Rough figures, taken from calculations and perturbed at random

| formula | space group | system | functional | result |
|---|---|---|---|---|
| 3C-SiC | - | O_C-P_Si complex | approximate HSE06 | transition level above valence band (+2/+1) 1.56 eV |
| monoclinic HfO2 | P21/c | substitutional F on the O sublattice next to La replacing a Hf atom | approximate HSE06 | E(0/-2) − E_VBM 5.22 eV |